Learned estimates of DFT results for known or invented materials (not calculations).

Calculations on silver(I) perrhenate (space group No. 62) with ML-r²SCAN yield a total IR intensity of 2305 km/mol. Calculations on FeP2 (space group P21/c) with ML-r²SCAN yield a total IR intensity of 3063 km/mol. With ML-r²SCAN+U and HSE06, we obtain for ZnCuTaO4 (space group No. 19) a total IR intensity of 5946 km/mol. With ML-r²SCAN, we obtain for RbSc3F10 (space group Pmma) a total IR intensity of 5809 km/mol. With ML-r²SCAN, we obtain for NaSr3NbO6 (space group No. 167) a total IR intensity of 9247 km/mol. With ML-r²SCAN+rVV10 and r²SCAN, we obtain for Sr2CaS3 (space group No. 71) a total IR intensity of 2252 km/mol. With ML-r²SCAN+U and HSE06, we obtain for Rh2CoF6 (space group No. 225) a total IR intensity of 2126 km/mol. With ML-r²SCAN and PBEsol+U, we obtain for diarsenic pentasulfide (space group No. 12) a total IR intensity of 2290 km/mol. With ML-r²SCAN+rVV10 and r²SCAN, we obtain for Ca5Se4Te (space group Immm) a total IR intensity of 3040 km/mol. Calculations on SrLaLiSe3 (space group No. 63) with ML-r²SCAN+rVV10 and r²SCAN yield a total IR intensity of 1651 km/mol. Calculations on Al7S10 (space group No. 155) with ML-r²SCAN yield a total IR intensity of 8021 km/mol. Calculations on SrCaB4TeWO12 (space group No. 15) with ML-r²SCAN yield a total IR intensity of 18526 km/mol. Calculations on Ba5V6Ge5As4O40 (space group No. 12) with ML-r²SCAN+U and HSE06 yield a total IR intensity of 34323 km/mol. Calculations on GaP3B3N (space group No. 6) with ML-r²SCAN yield a total IR intensity of 3642 km/mol. With ML-r²SCAN, we obtain for CsSc3F10 (space group Pmma) a total IR intensity of 5849 km/mol. Calculations on Sr4CaS5 (space group No. 139) with ML-r²SCAN+rVV10 and r²SCAN yield a total IR intensity of 3631 km/mol. With ML-r²SCAN, we obtain for natrotantite (Na2Ta4O11) a total IR intensity of 27216 km/mol. With ML-r²SCAN, we obtain for BaVO2(PO4) (space group No. 14) a total IR intensity of 7543 km/mol. With ML-r²SCAN, we obtain for TeW2C18O18 (space group No. 1) a total IR intensity of 14436 km/mol. Calculations on Sc3SbO7 (space group Cmcm) with ML-r²SCAN yield a total IR intensity of 11298 km/mol. With ML-r²SCAN+U and HSE06, we obtain for CaSn(PO4)2 (space group No. 2) a total IR intensity of 8650 km/mol. Calculations on Sn3Ir2Te3 (space group No. 2) with ML-r²SCAN yield a total IR intensity of 1608 km/mol. With ML-r²SCAN and HSE06, we obtain for In2Cu(SN4)2(TeN3)2 (space group P-1) a total IR intensity of 14770 km/mol. Calculations on CaPF6 (space group No. 2) with ML-r²SCAN+U and HSE06 yield a total IR intensity of 2975 km/mol. With ML-r²SCAN, we obtain for LiScS2 (space group No. 166) a total IR intensity of 2935 km/mol. With ML-r²SCAN and HSE06, we obtain for Ba4CuNiC2O10 (space group No. 87) a total IR intensity of 14608 km/mol. Calculations on BaNaSF (space group Cmme) with ML-r²SCAN yield a total IR intensity of 1019 km/mol. With ML-r²SCAN, we obtain for Mg3InGaSn6P8 (space group P63/mmc) a total IR intensity of 8414 km/mol. With ML-r²SCAN, we obtain for Tc2GaAlSi2 (space group No. 99) a total IR intensity of 6812 km/mol. Calculations on TbSbO4 (space group I41/amd) with ML-r²SCAN yield a total IR intensity of 3995 km/mol. With ML-r²SCAN+rVV10 and r²SCAN, we obtain for Zn3BeSe4 (space group No. 215) a total IR intensity of 2065 km/mol. Calculations on Ag2P2PbS11 (space group No. 107) with ML-r²SCAN yield a total IR intensity of 4855 km/mol.